Machine-learning estimates, not calculations

crystal & space group & system & functional & result \\
\hline
h-BN & P63/mmc & Sr_B substitutional defect and C substituting for B side by side & ML-HSE06 & binding energy of the complex formed via C_B(+1) + Sr_B(0) → C_B–Sr_B(+1) 1.39 eV \\
baddeleyite (ZrO2) & - & complex of Ta on the Zr site and a Na atom at an interstitial site & ML-HSE06 & binding energy with pair and constituents neutral 0.33 eV \\
tetragonal SrTiO3 & - & complex of one C atom in place of a host O atom and interstitial C at nearest-neighbour separation & estimated HSE06 & binding energy (positive if they attract) (C_O(-1) + C_i(+1) → C_O–C_i(0)) 1.9 eV \\
monoclinic HfO2 & - & nearest-neighbor pair of an extra, interstitial O atom and Y substituting for Hf & ML-predicted HSE06 & binding energy (positive if they attract) (Y_Hf(-1) + O_i(+1) → Y_Hf–O_i(0)) 0.64 eV \\
zinc-blende SiGe & - & Si vacancy next to a Na_i interstitial, an ordered alloy & ML-HSE06 & pair binding energy (v_Si(-1) + Na_i(+1) → v_Si–Na_i(0)) 0.77 eV \\
4H-SiC & - & Pd occupying one Si site directly beside the O-on-C substitution & surrogate HSE06 & binding energy at E_F = the conduction band's bottom 1.88 eV \\
sphalerite-type CdTe & - & complex of Te-site O and vanadium in an interstitial position & ML-predicted HSE & binding energy (positive if they attract) (between neutral defects) 0.37 eV \\
rutile GeO2 & - & W-on-Ge substitution and the Hf-on-Ge substitution on neighbouring sites & ML-estimated HSE06 & binding energy of the pair in charge state 0 0.25 eV \\